# Values estimated by a neural network for real and hypothetical materials (not calculations)

InxAl1−xAs (x = 0.875)/GaSb interface grown on InAs0.3125P0.6875(001) by ML-HSE06 + SOC (remark: this method failed a lab check) -> electron barrier from In0.875Al0.125As into GaSb 0.9 eV
Al0.3125Ga0.6875Sb/InAs0.9375Sb0.0625 on InAs0.8125P0.1875(001) by ML-HSE06 + SOC (remark: this method failed a lab check) -> electron barrier from Al0.3125Ga0.6875Sb into InAs0.9375Sb0.0625 -1.2 eV
InAs1−xPx (x = 0.6875)/In0.875Ga0.125As0.6875P0.3125 interface grown on InP(001) by ML-HSE06 + SOC (remark: this method failed a lab check) -> electron barrier from InAs0.3125P0.6875 into In0.875Ga0.125As0.6875P0.3125 -0.2 eV
In0.1875Al0.3125Ga0.5P/AlAs on GaAs(001) by ML-HSE06 + SOC (remark: this method failed a lab check) -> electron barrier from In0.1875Al0.3125Ga0.5P into AlAs 0.0 eV